Formula; Space group; Case; Theory; Remark; Result
K2SrLa2MgH12 (001); C2; -; ML-r2SCAN; -; ionization potential 4.1 eV
AuCuSi4; F-43m; (100) surface; ML-r2SCAN; -; electron work function 4.7 eV
PuNI; P4/nmm; neutral plutonium monovacancy (VPu), in the plutonium-rich limit; ML-r2SCAN; -; defect formation enthalpy ΔHf 7.6 eV
La6RhF11; C2/m; -; ML-r2SCAN+rVV10; -; hole effective mass mh* 3 m_e
Ba3Sr3CaPbF16; P21; F vacancy, in the growth that favours it most; ML-r2SCAN with HSE06 band edges; further charges may be stable; defect formation enthalpy with the Fermi energy at midgap 0.4 eV
CaGeSe2 (010); Pm; -; ML-r2SCAN; -; ionization potential 4.7 eV
Rb2LaTcN4; Pmn21; -; ML-r2SCAN; -; electron effective mass 1.8 m_e
BaIrGa2; Cmcm; -; ML-r2SCAN; -; shear modulus G 27 GPa
Pd4Sc3Mo2V3O16 (001); P21; -; ML-r2SCAN; -; γ_surf 1.1 J/m^2
Dy12Cd3NiRh2; P-6m2; -; ML-r2SCAN; -; bulk modulus K 59 GPa
Sr2PdZn7; P-4m2; (001) surface; ML-RPBE; -; adsorption energy of atomic nitrogen at the GGA-RPBE level 0.2 eV
Zn0.8125Mg0.1875Se/In0.1875Al0.8125As0.875Sb0.125 interface, strained to In0.75Al0.25As (001); -; -; ML-HSE06+SOC; this method failed a lab check; VBO (Zn0.8125Mg0.1875Se − In0.1875Al0.8125As0.875Sb0.125) -0.8 eV
CaMg7Ru24O8; P4mm; -; ML-r2SCAN; -; ΔEf -0.8 eV/atom
amorphous SiO2/HfO2 with an oxide layer of 75% Ca and 25% Ba; -; -; ML-r2SCAN; "a learned potential made the glass; this method failed a lab check; the HfO2 is largely crystalline"; threshold voltage shift -1.05 V
Ni2SrP; Pmmn; -; ML-r2SCAN; -; free-carrier plasma frequency 3.7 eV
monolayer Bi2Te3 in contact with IrO2(110); -; -; ML-r2SCAN+rVV10 with HSE06 band edges; this method failed a lab check; electron injection barrier -0.3 eV
AgYTe2(101) (P-421m)/HfZrO4(001) (P21) [ferroelectric hafnia (100)]; -; -; ML-r2SCAN+rVV10 with HSE06 band edges; -; VBO (AgYTe2 − HfZrO4) 3.7 eV
HfPtGa5; P4/mmm; neutral gallium monovacancy (VGa), in the gallium-rich limit; ML-r2SCAN; -; defect formation enthalpy ΔHf -0.2 eV
Ba2NiIrN2; I4/mmm; -; ML-HSE06; -; estimated band gap Eg 0.0 eV
Zr8Cu3Ag; P4/mmm; -; ML-r2SCAN; -; free-carrier plasma frequency 3.3 eV
Zr15TiSi16; I4mm; (103) surface; ML-r2SCAN; -; adsorption energy of H2O calculated with the r²SCAN functional -1.0 eV
NbSi2(10-10) (P6222)/BaBr2(100) (Pnma), lattice match 2; -; -; ML-r2SCAN+rVV10 with HSE06 band edges; this method failed a lab check; electron injection barrier 1.5 eV
Hf3Ge2(100) (P4/mbm)/AgInS2(101) (I-42d); -; -; ML-r2SCAN+rVV10 with HSE06 band edges; this method failed a lab check; electron injection barrier 0.1 eV
zinc-blende BSb; -; temperature: 300; ML-r2SCAN+rVV10; -; directionally averaged lattice thermal conductivity κl at 300 K for a monoisotopic composition (Peierls–Boltzmann equation, r2SCAN) 251 W/m-K
amorphous Si60Ti40 oxide; -; -; ML-r2SCAN; a learned potential made the glass; energy of formation (E_form) -2.9 eV/atom
PF5 (21-30); P63/mmc; -; ML-r2SCAN+rVV10; -; γ_surf 0.1 J/m^2
SrW2O6 (010); Pmn21; -; ML-r2SCAN; -; electron work function 3.4 eV
BaZnO2; Pnma; -; ML-r2SCAN; -; electronic contribution to the dielectric constant from r2SCAN 4.0
La3Pd4Al4; Immm; neutral palladium monovacancy (VPd), in the palladium-rich limit; ML-r2SCAN; -; defect formation enthalpy ΔHf 2.1 eV
CH6I6N3Sb; P21/c; -; ML-r2SCAN+rVV10; -; estimated band gap Eg 1.5 eV
Cs2HgCl4; P21212; -; ML-r2SCAN and r2SCAN+rVV10; -; εs 7
Na2Pd(TeO4)2; P-1; -; ML-r2SCAN; -; hole effective mass mh* 8 m_e